Estimates for ideal, clean interfaces

{"compound": "cubic MgAu(110) on top of orthorhombic HfGeTe₄(010)", "method": "estimated r²SCAN+rVV10", "remark": "this method failed a lab check: work of separation", "interface separation energy [J m⁻²]": 0.54}
{"compound": "cubic LaPt₂(111) on top of hexagonal Ta₂GaC(0001)", "method": "estimated r²SCAN+rVV10", "interface separation energy [J m⁻²]": 3.65}
{"compound": "Pm-3m FeRh(100) on I4/mmm Y2BiO2(001)", "method": "estimated r²SCAN+rVV10", "interface separation energy [J m⁻²]": 2.59}
{"compound": "hexagonal ScB₂(101̄1) on top of hexagonal Tb(101̄1)", "method": "estimated r²SCAN+rVV10", "interface separation energy [J m⁻²]": 2.61}
{"compound": "hexagonal YSi₂(101̄0) on top of fcc Cu(111)", "method": "estimated r²SCAN+rVV10", "interface separation energy [J m⁻²]": 2.49}
{"compound": "hexagonal V₂AlC(0001) on top of orthorhombic perovskite BaTiO₃(100)", "method": "estimated r²SCAN+rVV10", "remark": "this method failed a lab check: work of separation", "interface separation energy [J m⁻²]": 3.19}
{"compound": "I-42d CuGaS2(110) on P63/mmc BN(0001)", "method": "estimated r²SCAN+rVV10", "interface separation energy [J m⁻²]": 0.26}
{"compound": "rhombohedral RbTbSe₂(101̄1) on top of cubic Rb₂Se(110)", "method": "estimated r²SCAN+rVV10", "interface separation energy [J m⁻²]": 0.38}
{"compound": "orthorhombic Cu₂GeTe₃(010) on top of rhombohedral PdCoO₂(011̄5)", "method": "estimated r²SCAN+rVV10", "interface separation energy [J m⁻²]": 1.44}
{"compound": "tetragonal TiH₂(101) on top of tetragonal Ba₂ZrO₄(001)", "method": "estimated r²SCAN+rVV10", "remark": "this method failed a lab check: work of separation", "interface separation energy [J m⁻²]": 0.71}
{"compound": "P4/mbm Nb3Si2(100) on Cmcm ScSi(010)", "method": "estimated r²SCAN+rVV10", "interface separation energy [J m⁻²]": 3.04}
{"compound": "P63/mmc Ti2GaC(0001) on P-3m1 SrMg2N2(0001)", "method": "estimated r²SCAN+rVV10", "remark": "this method failed a lab check: work of separation", "interface separation energy [J m⁻²]": 1.42}
{"compound": "P63/mmc Ti2AlN(0001) on R-3m CuInO2(01-12)", "method": "estimated r²SCAN+rVV10", "remark": "this method failed a lab check: work of separation", "interface separation energy [J m⁻²]": 3.69}
{"compound": "trigonal Sc₂C(101̄0) on top of hexagonal Pt₂Ge(101̄0)", "method": "estimated r²SCAN+rVV10", "interface separation energy [J m⁻²]": 3.73}
{"compound": "cubic VH₂(111) on top of tetragonal Pt₂Si(101)", "method": "estimated r²SCAN+rVV10", "interface separation energy [J m⁻²]": 2.08}
{"compound": "R-3c Zr3O(0001) on Cmc21 Mg2PN3(100)", "method": "estimated r²SCAN+rVV10", "remark": "this method failed a lab check: work of separation", "interface separation energy [J m⁻²]": 1.9}
{"compound": "t-HfO₂(001) on top of trigonal Ge₂Sb₂Te₅(0001)", "method": "estimated r²SCAN+rVV10", "interface separation energy [J m⁻²]": 0.36}
{"compound": "orthorhombic Fe₃Al₂Si₄(021) on top of hexagonal Ti(101̄0)", "method": "estimated r²SCAN+rVV10", "interface separation energy [J m⁻²]": 4.57}
{"compound": "tetragonal Ni₃P(110) on top of half-Heusler YNiSb(110)", "method": "estimated r²SCAN+rVV10", "remark": "this method failed a lab check: work of separation", "interface separation energy [J m⁻²]": 2.3}
{"compound": "hexagonal TaS₂(0001) on top of hexagonal Pt₂Ge(112̄1)", "method": "estimated r²SCAN+rVV10", "interface separation energy [J m⁻²]": 1.13}
{"compound": "Pt3Sn(111) on LiYF4(112) (scheelite structure)", "method": "estimated r²SCAN+rVV10", "remark": "this method failed a lab check: a work of adhesion's change between two substrates", "work of interfacial separation per unit area [J m⁻²]": 0.45}
{"compound": "CsCl-type PrMg(111) on top of cubic ScPt₃(111)", "method": "estimated r²SCAN+rVV10", "interface separation energy [J m⁻²]": 3.32}
{"compound": "antiferroelectric PbZrO₃(001) on top of tetragonal BaCu₂O₂(001)", "method": "estimated r²SCAN+rVV10", "interface separation energy [J m⁻²]": 2.35}
{"compound": "Pnma BiCuS2(001) on Pnma GeS(100)", "method": "estimated r²SCAN+rVV10", "interface separation energy [J m⁻²]": 0.37}
{"compound": "P-3m1 Co2AlSi2(01-11) on Im-3m Nb(110)", "method": "estimated r²SCAN+rVV10", "interface separation energy [J m⁻²]": 4.21}
{"compound": "cubic SrMg(111) on top of hexagonal Hf(101̄1)", "method": "estimated r²SCAN+rVV10", "interface separation energy [J m⁻²]": 2.12}
{"compound": "orthorhombic ScGe(001) on top of 3C-Ag(110)", "method": "estimated r²SCAN+rVV10", "interface separation energy [J m⁻²]": 1.68}
{"compound": "P6/mmm YbSi2(11-21) on Fm-3m LaTe(100)", "method": "estimated r²SCAN+rVV10", "interface separation energy [J m⁻²]": 1.51}
{"compound": "NaCl-type ThP(100) on top of NaCl-type NaI(100)", "method": "estimated r²SCAN+rVV10", "remark": "this method failed a lab check: work of separation", "interface separation energy [J m⁻²]": 0.36}
{"compound": "cubic MgAu(111) on top of rhombohedral InSe(0001)", "method": "estimated r²SCAN+rVV10", "remark": "this method failed a lab check: work of separation", "interface separation energy [J m⁻²]": 0.52}
{"compound": "cubic MgAg(110) on top of tetragonal Mo₂B(001)", "method": "estimated r²SCAN+rVV10", "interface separation energy [J m⁻²]": 2.95}
{"compound": "cubic MgAg(110) on top of rhombohedral Ni₃C(101̄4)", "method": "estimated r²SCAN+rVV10", "interface separation energy [J m⁻²]": 3}